Surrogate-model predictions

crystal & functional & remark & work of separation [J/m²] \\
\hline
hexagonal Sm (0001)/cubic PdCu3 (100) junction & ML-predicted r²SCAN+rVV10 & - & 3.3 \\
cubic PtAl (111)/layered LiNbO2 (0001) junction & ML-predicted r²SCAN+rVV10 & this method failed a lab check: work of separation & 1.49 \\